Estimated by a model fitted to DFT

Task: estimate the ML-predicted HSE06 result for interstitial B diffusion in gallium monophosphide (neutral charge state).
Answer: migration barrier 0.93 eV

Q: What does ML-predicted r2SCAN give for diffusion of the Te_Ge-Vac_Ge complex in germanium (1+ charge state)?
A: The migration barrier is 1.32 eV.

Task: estimate the ML-predicted HSE06 result for In migration by the vacancy mechanism in SiC [P63mc] (4H, on Si's site, paired with a vacancy of Si, charge -2).
Answer: migration barrier 3.73 eV

Task: estimate the ML-predicted HSE06 result for interstitial Be diffusion in cubic scandium sesquioxide [Ia-3] (bixbyite, 2+ charge state).
Answer: migration barrier 1.82 eV